Compound, Symmetry, Case, Functional, Result
Ag8 Ge1 Mg2, #12, -, ML-DFT-r2SCAN, states at Fermi level 0.268 per eV per atom
MgSc2S4 (magnesium scandium sulfide), #143, for T = 300 K, ML-r2SCAN+rVV10, median speed (heat carriers) 3.24 km/s
Ag7 Ga1, #225, -, ML-DFT-r2SCAN, longitudinal sound speed 3.75 km/s
YSiTe3, P21/m, -, ML-r2SCAN+rVV10, states at Fermi level 0.305 per eV per atom